Estimates, from a fitted model

# ML-estimated band-gap energy [electron-volts]; ML-estimated formation enthalpy per atom [eV/at.]; ML-estimated thermal conductivity k [W/(m K)]
AgSb3F10: 4.2 -2.19 0.62
RbTa3(GeO6)2: 4.1 -2.63 2.66
Zn1.41Cd1.59Sb2: 0.35 -0.09 1.31
SmSCl: 2.9 -2.50 1.36
K3Hf2B10BrO20: 5.4 -2.81 2.65
Rb2Cu4Bi4S9: 0.9 -0.53 0.55
Cd3Fe3Ge2K5S14: 1.8 -0.95 1.40
Rb2CeP2: 1.1 -0.96 1.50